## β-Al₀.₅In₀.₅GaO₃/β-Ga₂O₃ heterostructure, pseudomorphic on β-Al₀.₂₅Ga₁.₇₅O₃(2̄01)
an ML model of a dielectric-dependent hybrid with spin–orbit coupling results
remark: this method failed a lab check
electron barrier from the first layer into the second: -0.06 eV

## K0.5Na0.5TaO3/CaSnO3 on Ba0.5Pb0.5TiO3(001)
an ML model of a dielectric-dependent hybrid with spin–orbit coupling results
remark: this method failed a lab check
electron barrier from the first layer into the second: 0.45 eV